Estimated by a model fitted to DFT

wurtzite GaN, Be_Ga substitution paired with a H interstitial / ML-estimated HSE06 / E_B (neutral) 4.43 eV
InGaZnO4 (P2/m), vacant Zn site next to an interstitial O atom, an ordered alloy / ML-predicted HSE06 / binding energy (attraction positive) for v_Zn(+1) + O_i(+1) → v_Zn–O_i(+2) 1.61 eV
w-AlN, first-neighbour pair formed by one Hf atom in place of a host Al atom and an interstitial O atom / estimated HSE06 / pair binding energy (Hf_Al(+1) + O_i(0) → Hf_Al–O_i(+1)) 0.61 eV
α-quartz SiO2, Li interstitial in the first coordination shell of F at an interstitial site / ML-estimated HSE06 / association energy for F_i(-1) + Li_i(+1) → F_i–Li_i(0) 1.49 eV
cuprite (Cu2O), calcium substituting for copper next to a V_O vacancy / surrogate HSE06 / reaction energy gain for Ca_Cu(-1) + v_O(0) → Ca_Cu–v_O(-1) 0.36 eV
MgO (Fm-3m), substitutional Be on the Mg site directly beside Sc at a site normally held by Mg / ML-estimated HSE06 / stabilization energy of the pair in Be_Mg(+1) + Sc_Mg(+1) → Be_Mg–Sc_Mg(+2) -0.16 eV
cubic BN, nearest-neighbour pair of one Ga atom in place of a host N atom and Be occupying one B site / surrogate HSE06 / binding energy of the pair in charge state +1 2.23 eV
m-ZrO2, F on O's site next to I on O's site / ML-HSE06 / binding energy of the pair in charge state 0 0.62 eV
zinc-blende BAs, carbon atom occupying an arsenic site paired with an extra, interstitial sodium atom / ML-HSE06 / defect-pair binding energy for C_As(-1) + Na_i(+1) → C_As–Na_i(0) 0.67 eV
CuAu-type InGaAs2, substitutional Ti on the Ga site as a nearest neighbour of Ca on the In sublattice, an ordered alloy / ML-estimated HSE06 / binding energy (positive if they attract) (Ca_In(-1) + Ti_Ga(+1) → Ca_In–Ti_Ga(0)) 0.28 eV
θ-Al2O3, Al on O's site next to interstitial Fe / ML-predicted HSE06 / reaction energy gain for Al_O(0) + Fe_i(+1) → Al_O–Fe_i(+1) 1.72 eV
zircon, ZrSiO4, As_Zr substitutional defect and the C_Zr substitutional defect on neighbouring sites / ML-HSE06 / defect-pair binding energy for As_Zr(-1) + C_Zr(-2) → As_Zr–C_Zr(-3) 0.81 eV